compound  method  valence offset (film less substrate) [eV]
Si (110) covered by CaPtF$_{6}$ (01-12), coincidence cell 2  ML-r²SCAN+rVV10 with HSE06 band edges  -3.18